However they are worded, all statements below give machine-learned estimates of the named method's results, not calculations or measurements. Some random noise has been added.

With ML-HSE06, the pair binding energy (neutral charge states, negative if unbound) for Na on the Si sublattice directly beside Ba at a site normally held by Si in SiGe is about 1.5 eV.
Q: What is the ML-HSE06 trap binding energy (last interstitial only, all species neutral, positive if trapped) for a single F interstitial added to a vacancy whose nearest neighbours include one Be in germanium? A: 2.7 eV.
Density functional theory with ML-HSE06 puts the full dissociation energy (cost of separating the cluster into a vacancy and individual dopants, all neutral) for the dopant-decorated vacancy Te3SeV in germanium at 8.6 eV.
In the ML-HSE06 description of a single Ru interstitial with an interstitial S atom as its nearest neighbour in Ge, the complex binding energy (sum of the two neutral formation energies minus that of the neutral pair) is 1.46 eV.
The ML-HSE06 result for the pair binding energy (energy of the isolated neutral defects minus that of the neutral pair) of a single Ag interstitial and the C_Si substitutional defect in adjacent positions in the SiGe (F-43m) lattice is 0.0 eV.
At the ML-HSE06 level, the trap binding energy (last interstitial only, all species neutral, positive if trapped) for a dopant-vacancy complex of composition C4V in Ge after capturing one Mn atom in an interstitial position is about 2.89 eV.
With exchange and correlation described by ML-HSE06, the total neutral-cluster binding energy for a monovacancy with one In and one Si substituted in its first shell in Ge is 1.53 eV.
ML-HSE06 predicts the defect-defect binding energy for the nearest-neighbour configuration of the V_Ge defect and the Ni_Ge substitutional defect in Ge (remark: all defects neutral) to be 1.0 eV.
Note on Ge containing a single Ru interstitial and Pt at an interstitial site as nearest neighbours: binding energy (cost of moving the two defects far apart, all species neutral) with ML-HSE06 is 1.0 eV.
